Calculated results with some random noise added

approximate DFT-HSE06 predicts that Br migration by the interstitial mechanism in BN [F-43m] (zinc-blende, charge +1) has a migration barrier for 3D percolation of 5.8 eV.

approximate DFT-HSE06 predicts that Cl on S's site next to Re on Mo's site in 2H-MoS2 [P63/mmc] has a charge-state transition level (0/+1) referenced to the VBM of 0.9 eV.

approximate DFT-HSE06 gives a missing O atom adjacent to a missing Si atom in α-quartz SiO2 (remark: v_O–v_Si(-4) may not be converged; v_Si(-4) may not be converged) an E_bind (positive means attraction) for v_{O}^{×} + v_{Si}′′′′ → (v_{O}-v_{Si})′′′′ of 1.07 eV.

approximate DFT-HSE06 predicts that Li on Ga's site next to S on N's site in wurtzite GaN [P63mc] has an E_bind (positive means attraction) for neutral pair from neutral constituents of 4.06 eV.

approximate DFT-HSE06 gives C incorporated on the Si sublattice adjacent to Hf incorporated on the Si sublattice in beta-Si3N4 [P6_3/m] an E_bind (positive means attraction) for C_{Si}′′ + Hf_{Si}^{×} → (C_{Si}-Hf_{Si})′′ of 1.94 eV.

approximate DFT-HSE06 gives La on Hf's site next to La on Hf's site in monoclinic HfO2 [P21/c] (remark: the host may rearrange around La_Hf–La_Hf(+1); a lower state of La_Hf–La_Hf(+1) may be missing; the host may rearrange around La_Hf–La_Hf(0)) a charge-state transition level (0/+1) referenced to the VBM of 0.59 eV.

approximate DFT-HSE06 predicts that a substitutional Ga impurity adjacent to a substitutional In impurity in Si has an E_bind (positive means attraction) for Fermi energy at mid-gap of -0.19 eV.

approximate DFT-HSE06 gives O incorporated on the C sublattice adjacent to an interstitial O atom in 4H-SiC [P6_3mc] an E_bind (positive means attraction) for O_{C}^{×} + O_{i}^{×} → (O_{C}-O_{i})^{×} of 4.66 eV.

approximate DFT-HSE06 gives Sr incorporated on the Zr sublattice adjacent to an interstitial H atom in monoclinic ZrO2 an E_bind (positive means attraction) for Sr_{Zr}′′ + H_{i}′ → (Sr_{Zr}-H_{i})′′′ of 0.39 eV.

approximate DFT-HSE06 gives C incorporated on the O sublattice adjacent to Sr incorporated on the Hf sublattice in monoclinic ZrHfO4 [Pc] (alloy in an ordered configuration) an E_bind (positive means attraction) for C_{O}^{••} + Sr_{Hf}′′ → (C_{O}-Sr_{Hf})^{×} of 1.08 eV.

approximate DFT-HSE06 gives Be incorporated on the Al sublattice adjacent to Ti incorporated on the Al sublattice in AlN an E_bind (positive means attraction) for Fermi energy at mid-gap of 0.68 eV.

approximate DFT-r2SCAN gives O-vacancy-assisted migration of O-site Cl in θ-Al2O3 (q=+1) (remark: At the highest saddle the closed shell isn't the lowest electronic state) a migration energy along [0 1 0] of 3.98 eV.

approximate DFT-HSE06 predicts that Nb incorporated on the W sublattice adjacent to a missing S atom in tungstenite (WS2) [P6_3/mmc] has an E_bind (positive means attraction) for neutral pair from neutral constituents of 0.21 eV.

approximate DFT-HSE06 gives F incorporated on the O sublattice adjacent to Zr incorporated on the Sc sublattice in cubic Sc2O3 a charge-state transition level (+1/+2) referenced to the VBM of 4.92 eV.

approximate DFT-HSE06 predicts that Si incorporated on the Ge sublattice adjacent to a missing O atom in α-quartz GeO2 [P3_121] (remark: Si_Ge–v_O(+2) may not be converged) has an E_bind (positive means attraction) for Si_{Ge}^{×} + v_{O}^{••} → (Si_{Ge}-v_{O})^{••} of -0.16 eV.

approximate DFT-HSE06 predicts that Hf on La's site next to interstitial H in hexagonal La2O3 [P-3m1] (remark: a level of Hf_La–H_i(-2) may be missing) has an E_bind (positive means attraction) for Hf_{La}′ + H_{i}′ → (Hf_{La}-H_{i})′′ of -0.13 eV.

approximate DFT-HSE06 gives Be incorporated on the Ga sublattice adjacent to Zn incorporated on the Ga sublattice in β-Ga2O3 [C2/m] (remark: the host may rearrange around Be_Ga–Zn_Ga(+2); the host may rearrange around Be_Ga–Zn_Ga(+1)) a charge-state transition level (+1/+2) referenced to the VBM of 0.17 eV.

approximate DFT-HSE06 gives C incorporated on the P sublattice adjacent to Cd incorporated on the In sublattice in InP (remark: C_P–Cd_In can rearrange into a lower defect) an E_bind (positive means attraction) for C_{P}′ + Cd_{In}′ → (C_{P}-Cd_{In})′′ of -0.16 eV.

approximate DFT-HSE06 gives Li on Zn's site next to N on O's site in InGaZnO4 [P2/m] (an ordered alloy) an E_bind (positive means attraction) for Li_{Zn}′ + N_{O}′ → (Li_{Zn}-N_{O})′′ of -0.38 eV.

approximate DFT-HSE06 gives C incorporated on the As sublattice adjacent to C incorporated on the As sublattice in cubic BAs an E_bind (positive means attraction) for C_{As}′ + C_{As}′ → (C_{As}-C_{As})′′ of -0.53 eV.

approximate DFT-HSE06 predicts that C incorporated on the O sublattice adjacent to N incorporated on the O sublattice in bixbyite In2O3 (remark: C_O–N_O(+5) may not be converged; C_O(+6) may not be converged) has an E_bind (positive means attraction) for Fermi energy at mid-gap of 2.75 eV.

approximate DFT-r2SCAN gives Ca migration by the interstitial mechanism in ZnS [F-43m] (zinc-blende, charge +2) a migration barrier for 3D percolation of 1.16 eV.

approximate DFT-HSE06 gives F incorporated on the O sublattice adjacent to Mg incorporated on the Al sublattice in rhombohedral AlLaO3 a charge-state transition level (+1/+2) referenced to the VBM of 0.2 eV.

approximate DFT-HSE06 gives Si migration by the interstitial mechanism in Ge [Fd-3m] (diamond-cubic, charge 0) a migration barrier for 3D percolation of 0.85 eV.

approximate DFT-HSE06 gives Mg incorporated on the Ti sublattice in antiferrodistortive TiSrO3 (remark: sensitive to the host's soft mode; the perfect host can distort, which the reference lacks; the host may rearrange around Mg_Ti(0)) a charge-state transition level (-2/0) referenced to the VBM of 0.62 eV.